Ag2ZnGeTe2Se2 (Fmm2) / ML-r²SCAN+rVV10 / predicted band gap with spin-orbit coupling 0.00 eV
Zr2RuSb3 (P-4m2) / ML-DFT-r2SCAN / predicted band gap with spin-orbit coupling 0.00 eV
BaSnN2 (I-42d) / ML-DFT-HSE06 / predicted band gap with spin-orbit coupling 2.46 eV
Sc4Ir2Au (R-3m) / ML-DFT-r2SCAN / predicted band gap with spin-orbit coupling 0.00 eV
La3ZnFeAg3Au (C2/m) / ML-DFT-r2SCAN / predicted band gap with spin-orbit coupling 0.00 eV
AsOCl (Pbca) / ML-DFT-HSE06 / predicted band gap with spin-orbit coupling 4.44 eV
K2CaPuO6 (Fm-3m) / ML-DFT-r2SCAN / predicted band gap with spin-orbit coupling 0.29 eV
Ga3Ge2H34C8I6N2 (C2/c) / ML-r²SCAN+rVV10 / predicted band gap with spin-orbit coupling 2.66 eV
Sr2YbSbBr3 (I-4m2) / ML-DFT-HSE06 / predicted band gap with spin-orbit coupling 1.36 eV
SrAcMgO2(AsO4) (Pnma) / ML-DFT-HSE06 / predicted band gap with spin-orbit coupling 4.87 eV
Ba2Au3In4Bi (P-4m2) / ML-DFT-r2SCAN / predicted band gap with spin-orbit coupling 0.00 eV
La2RhAu9 (Cmmm) / ML-DFT-r2SCAN / predicted band gap with spin-orbit coupling 0.00 eV
Ag2MgSnS4 (I-42m) / ML-DFT-HSE06 / predicted band gap with spin-orbit coupling 1.72 eV
Mg5PtTl2 (C2/c) / ML-DFT-r2SCAN / predicted band gap with spin-orbit coupling 0.00 eV
Y5ZrZn4 (P4/mmm) / ML-DFT-r2SCAN / predicted band gap with spin-orbit coupling 0.00 eV
LuCuTm2O8 (P1) / ML-DFT-HSE06 (remark: 4f levels left out) / predicted band gap with spin-orbit coupling 1.95 eV
YbCu2Si2 (I4/mmm) / ML-DFT-r2SCAN / predicted band gap with spin-orbit coupling 0.00 eV
SrPtF6 (P-31c) / ML-DFT-HSE06 / predicted band gap with spin-orbit coupling 4.79 eV
Ga3Co2Ir8W (Cmmm) / ML-DFT-r2SCAN / predicted band gap with spin-orbit coupling 0.00 eV
ordered Cd0.5Hg0.5I (Cmcm) / ML-r²SCAN+rVV10 / predicted band gap with spin-orbit coupling 1.63 eV
BiLiO2 (P21/m) / ML-r²SCAN+rVV10 / predicted band gap with spin-orbit coupling 2.06 eV
BaSrIn2Se5 (P2_1/c) / ML-DFT-HSE06 / predicted band gap with spin-orbit coupling 2.09 eV
Zn2(TeO3)F2 (Pnma) / ML-DFT-HSE06 / predicted band gap with spin-orbit coupling 5.40 eV
TlReO4 (Pbcn) / ML-DFT-HSE06 / predicted band gap with spin-orbit coupling 4.04 eV
FrMg3Be9SbH22 (Cmcm) / ML-DFT-HSE06 / predicted band gap with spin-orbit coupling 3.96 eV
GaAlSiO4 (R3c) / ML-DFT-HSE06 / predicted band gap with spin-orbit coupling 4.85 eV
CdBHTe (R3m) / ML-r²SCAN+rVV10 / predicted band gap with spin-orbit coupling 0.62 eV
GaNi24Pd8Rh8Au3 (C2/m) / ML-DFT-r2SCAN / predicted band gap with spin-orbit coupling 0.00 eV
Mg15InS8Se8 (R3m) / ML-HSEsol / predicted band gap with spin-orbit coupling 1.02 eV
Co2Ni5Y (Pbam) / ML-DFT-r2SCAN / predicted band gap with spin-orbit coupling 0.00 eV
SnPdGe (Imm2) / ML-DFT-r2SCAN / predicted band gap with spin-orbit coupling 0.00 eV
Fr2MoO3(SO3) (Pnma) / ML-DFT-HSE06 / predicted band gap with spin-orbit coupling 4.28 eV